ML-r2SCAN+rVV10 predicts that the Rh-Sn-Bi compound Rh4SnBi (F222) has an estimated E_gap of 0.00 eV.